NaAg3Ta4O12 [R3c] by ML-r²SCAN => me* 0.68 m_0
SrCdP4O12 [P21/c] by ML-r²SCAN => me* 0.57 m_0
CaAlTiN3 [Cc] by ML-r2SCAN, over all directions => me* 1.67 m_0
MoS2Cl3 [P21/c] by ML-r2SCAN+U+rVV10 => me* 4.3 m_0
CsPa(PO4)2 [P-3] by ML-r²SCAN => me* 21.7 m_0
YI3 [C2/m] by ML-r2SCAN+rVV10 => me* 1.05 m_0
Cs3InAs2 [P-1] by ML-r2SCAN+rVV10 => me* 0.236 m_0
PbNi2SnO6 [R3] by ML-r2SCAN+U => me* 0.272 m_0
KFeGaCl6 [C2/c] by ML-r2SCAN+U => me* 17.7 m_0
CuSO4 [C2/c] by ML-r2SCAN+U => me* 17.8 m_0
Th4H14Cl4N2Ge [P21/c] by ML-r2SCAN+rVV10 => me* 5.1 m_0
B24SbAs23 [P31m] by ML-r2SCAN+rVV10 => me* 0.38 m_0
N14H18Se3 [P-3m1] by ML-r2SCAN+rVV10 => me* 1.26 m_0
Cs2RbSbCl6 [Fm-3m] by ML-r2SCAN+rVV10 => me* 0.85 m_0
RbKTa2O6 [P4/mmm] by ML-r²SCAN => me* 0.48 m_0
KSr4SiS4 [Pban] by ML-r²SCAN => me* 0.66 m_0
As2Se2S [C2/m] by ML-r2SCAN+rVV10 => me* 0.234 m_0
C6H18N2O6P2 [P21/c] by ML-r2SCAN+rVV10 => me* 1.33 m_0
RaCaMn2O6 [Cmmm] by ML-r2SCAN+U => me* 0.51 m_0
O6H16I2N2Pt [C2/c] by ML-r2SCAN+rVV10 => me* 1.64 m_0
Ba2AgBiTe [P63/mmc] by ML-r2SCAN+rVV10 => me* 0.220 m_0
BaMnSc2S5 [Pbam] by ML-r²SCAN => me* 0.89 m_0
Na2Li2Ti2Si3O12 [P-1] by ML-r²SCAN => me* 7.2 m_0
LiSc4AuO8 [Cmmm] by ML-r²SCAN => me* 1.29 m_0
Rb4Al2O6S2·3H2O [C2/c] by ML-r²SCAN => me* 0.90 m_0
He6Ca3SnGe2F18 [Fm-3m] by ML-r²SCAN => me* 0.72 m_0
NOClF4 [I4cm] by ML-r2SCAN+rVV10 => me* 3.8 m_0
NaAlV7Cl8O10 [C2/m] by ML-r2SCAN+U => me* 7.2 m_0
CaP2S6 [C2/c] by ML-r²SCAN => me* 1.60 m_0
SrNdFeTiO6 [F-43m] by ML-r2SCAN+U => me* 3.1 m_0
SrUO3 [Imma] by ML-r2SCAN+U => me* 2.41 m_0
CaTi3GeWN8 [C2/m] by ML-r²SCAN => me* 0.90 m_0